ML estimates for known or invented materials (not simulated directly):

glassy Si–Sb–Te–Se (8 at.% Si, 34 at.% Sb, 42 at.% Te and 16 at.% Se)
functional: ML-r2SCAN+D3
remark: a learned potential made the glass
formation energy: -0.06 eV per atom

amorphous Ga19Sb12S69
functional: ML-r2SCAN+D3
remark: a learned potential made the glass
formation energy: -0.33 eV per atom

glassy silicon scandium oxynitride (Si0.87Sc0.13O1.48N0.303)
functional: ML-r²SCAN
remark: a learned potential made the glass
formation energy: -2.62 eV per atom

glassy Ga–Sb–Te–S (12 at.% Ga, 16 at.% Sb, 25 at.% Te and 47 at.% S)
functional: ML-r2SCAN+D3
remark: a learned potential made the glass
formation energy: -0.24 eV per atom

amorphous As68Ti32 oxide
functional: ML-r²SCAN
remark: a learned potential made the glass
formation energy: -2.19 eV per atom

glassy Al0.68Ti0.23Sc0.09Ox
functional: ML-r²SCAN
remark: a learned potential made the glass
formation energy: -3.15 eV per atom

amorphous Mg53P24Al16Y7 oxide
functional: ML-r²SCAN
remark: a learned potential made the glass
formation energy: -3.00 eV per atom

amorphous Ta56Ti39Mg5 oxynitride with 40% N
functional: ML-r²SCAN
remark: a learned potential made the glass
formation energy: -2.00 eV per atom

amorphous Y59La33Si8 oxide
functional: ML-r²SCAN
remark: a learned potential made the glass
formation energy: -3.47 eV per atom

amorphous Au66Si29Y5 oxide
functional: ML-r²SCAN
remark: a learned potential made the glass
formation energy: -1.85 eV per atom

amorphous Si75Sc21La4 oxide
functional: ML-r²SCAN
remark: a learned potential made the glass
formation energy: -3.08 eV per atom

glassy Ge–S (13 at.% Ge and 87 at.% S)
functional: ML-r2SCAN+D3
remark: a learned potential made the glass
formation energy: -0.06 eV per atom

glassy silicon yttrium lanthanum oxynitride (Si0.73Y0.19La0.08O1.311N0.37)
functional: ML-r²SCAN
remark: a learned potential made the glass
formation energy: -2.68 eV per atom

glassy silicon strontium aluminum oxynitride (Si0.75Sr0.17Al0.08O1.583N0.138)
functional: ML-r²SCAN
remark: a learned potential made the glass
formation energy: -2.84 eV per atom

glassy Si0.72Al0.17Ta0.11Ox
functional: ML-r²SCAN
remark: a learned potential made the glass
formation energy: -2.93 eV per atom

glassy Ga–As–Se (41 at.% Ga, 22 at.% As and 37 at.% Se)
functional: ML-r2SCAN+D3
remark: a learned potential made the glass
formation energy: -0.46 eV per atom

glassy Si0.49Ta0.39Ti0.12Ox
functional: ML-r²SCAN
remark: a learned potential made the glass
formation energy: -2.93 eV per atom

amorphous As16Se8Si9Te67
functional: ML-r2SCAN+D3
remark: a learned potential made the glass
formation energy: 0.07 eV per atom

amorphous As60Pa9Se21Te10
functional: ML-r2SCAN+D3
remark: a learned potential made the glass
formation energy: -0.12 eV per atom

glassy silicon strontium oxynitride (Si0.72Sr0.28O0.97N0.5)
functional: ML-r²SCAN
remark: a learned potential made the glass
formation energy: -2.36 eV per atom

glassy Ga–Si–Sb–Te (10 at.% Ga, 2 at.% Si, 51 at.% Sb and 37 at.% Te)
functional: ML-r2SCAN+D3
remark: a learned potential made the glass
formation energy: -0.04 eV per atom

amorphous Ga78Mo22 oxide
functional: ML-r²SCAN
remark: a learned potential made the glass
formation energy: -2.29 eV per atom

amorphous S97Sc3 oxynitride with 31% N
functional: ML-r²SCAN
remark: a learned potential made the glass
formation energy: -1.53 eV per atom

glassy Si0.39Sc0.34Ti0.27Ox
functional: ML-r²SCAN
remark: a learned potential made the glass
formation energy: -3.17 eV per atom